{"formula": "β-Al1.25Ga0.75O3/β-Al0.5In0.25Ga1.25O3 on β-Al1.5In0.25Ga0.25O3(010)", "xc": "an ML model of a dielectric-dependent hybrid+SOC", "remark": "this method failed a lab check", "conduction-band offset (β-Al0.5In0.25Ga1.25O3 minus β-Al1.25Ga0.75O3) [eV]": -1.15}
{"formula": "Li2Ti(OH)6·2H2O", "sg": "P2_1/c", "xc": "ML-r2SCAN", "E_form [eV atom⁻¹]": -1.57}
{"formula": "PrVO4", "sg": "I41/amd", "case": "V on Pr's site, in the growth that favours it most", "xc": "ML-r2SCAN with HSE06 band edges", "remark": "further charges may be stable", "defect formation energy E^f for a mid-gap Fermi level [eV]": 2.08}
{"formula": "Ir", "sg": "Fm-3m", "case": "dilute Zr solute", "xc": "ML-r2SCAN", "solution energy E_sol (elemental solute reference) [eV]": -2.32}
{"formula": "CdSiAsP", "sg": "Cc", "case": "In(Cd) center", "xc": "ML-r2SCAN with HSE06 band edges", "remark": "further charges may be stable", "(+1/0) charge transition level above the VBM [eV]": 1.79}
{"formula": "Gd5ScO14N2", "sg": "P-1", "xc": "ML-r2SCAN", "shear modulus [GPa]": 43.8}
{"formula": "β-Ga1.75In0.25O3–β-Ga1.5In0.5O3 heterointerface on a (010) β-Al0.5In0.25Ga1.25O3 substrate", "xc": "an ML model of a dielectric-dependent hybrid+SOC", "remark": "this method failed a lab check", "conduction-band offset (β-In0.5Ga1.5O3 minus β-In0.25Ga1.75O3) [eV]": -0.25}
{"formula": "amorphous titanium-arsenic-selenium-sulfur (14 at.% Ti, 31 at.% As, 32 at.% Se and 23 at.% S)", "xc": "ML-r2SCAN+rVV10", "remark": "a learned potential made the glass", "elastic modulus [GPa]": 22.1}
{"formula": "tetragonal CdAs2(110)/monoclinic ZrSe3(001)", "xc": "ML-r2SCAN+rVV10", "remark": "this method failed a lab check", "ideal work of separation [J/m2]": 0.38}
{"formula": "Cs2Ca(CO3)2", "sg": "R-3m", "xc": "ML-r2SCAN", "remark": "without LO-TO splitting", "ω_max(Γ) [cm-1]": 1436}
{"formula": "AlCd4NiLi7Ge3O16", "sg": "P1", "xc": "ML-HSEsol", "E_form [eV atom⁻¹]": -1.89}
{"formula": "Cu3InTiS4", "sg": "P21/m", "xc": "ML-r2SCAN", "shear modulus [GPa]": 15.0}
{"formula": "ZnYLaCsSbTe6", "sg": "P2_1/c", "xc": "ML-r2SCAN+rVV10, quasi-harmonic to first order", "mean linear thermal expansion coefficient at 300 K from r2SCAN [ppm/K]": 15.6}
{"formula": "cubic PrHg(100) on top of tetragonal Ga2AsP(100) [zincblende (110)], fit 2", "xc": "ML-r2SCAN+rVV10 with HSE06 band edges", "remark": "this method failed a lab check; 4f levels left out", "n-type Schottky barrier [eV]": 1.01}
{"formula": "Te in Cu at 400 K", "xc": "ML-r2SCAN", "free energy of solute segregation to grain boundaries [eV]": -0.97}
{"formula": "Al0.3125Ga0.6875As0.8125Sb0.1875/In0.1875Al0.8125As0.5625P0.4375 on In0.1875Ga0.8125P(001)", "xc": "ML-HSE06+SOC", "remark": "this method failed a lab check", "valence-band offset (Al0.3125Ga0.6875As0.8125Sb0.1875 minus In0.1875Al0.8125As0.5625P0.4375) [eV]": 0.84}
{"formula": "SnNi3O5", "sg": "P-1", "xc": "ML-HSE06", "ε∞": 4.39}
{"formula": "a-Hf16.1Sn14.1Ta2.6O67.1", "xc": "ML-r2SCAN with HSE06's shift", "remark": "a learned potential made the glass; this method failed a lab check", "estimated Tauc band gap [eV]": 3.93}
{"formula": "Hf6YN", "sg": "C2/c", "case": "neutral Va(Y) center, under yttrium-rich conditions", "xc": "ML-PBEsol", "formation enthalpy [eV]": 3.00}
{"formula": "Rh3Mn2Ga", "sg": "P4/mmm", "xc": "ML-r2SCAN", "bulk modulus B0 [GPa]": 192}
{"formula": "LaCa6N5", "sg": "P6_3/mcm", "case": "Zr(La) center", "xc": "ML-HSE06", "remark": "further charges may be stable", "(+1/0) charge transition level above the VBM [eV]": 1.71}
{"formula": "Cu8GeSe6", "sg": "Pna2_1", "case": "(100) surface plane", "xc": "ML-r2SCAN", "ionization energy [eV]": 5.02}
{"formula": "In(101) on Pd2Si(10−11) (Fe2P type)", "xc": "ML-r2SCAN+rVV10", "remark": "this method failed a lab check", "ideal work of separation [J/m2]": 1.91}
{"formula": "calcium metaplumbate", "sg": "Pnma", "xc": "ML-HSE06", "ε∞": 4.93}